# Estimates from a network trained on simulations for possibly hypothetical materials

a-Fe0.51B0.43Zr0.06
functional: ML-DFT (r2SCAN)
remark: a learned potential made the glass
formation energy per atom: -0.10 eV atom⁻¹

amorphous TiO₂-Sc₂O₃-ZrO₂ (molar ratio 86:7.5:6.5)
functional: ML-r2SCAN+rVV10
remark: a learned potential made the glass
formation energy per atom: -3.40 eV atom⁻¹

amorphous bismuth hafnium boron oxynitride (Bi0.58Hf0.28B0.14O0.82N0.547)
functional: ML-r2SCAN+rVV10
remark: a learned potential made the glass
formation energy per atom: -1.65 eV atom⁻¹

a-N0.4O0.34Zr0.16H0.1 (density 2.382 g/cm³)
functional: ML-r2SCAN+rVV10
remark: a learned potential made the glass
formation energy per atom: -1.72 eV atom⁻¹